As1 Be1 Ge1 P1 (Cc), (010) surface, from the bulk band edges by ML-r2SCAN → ionization energy 5.3 eV
Cu1 O10 Ra1 Si4 (P-1), (01-1) surface, from the bulk band edges by ML-HSE06 → ionization energy 7.5 eV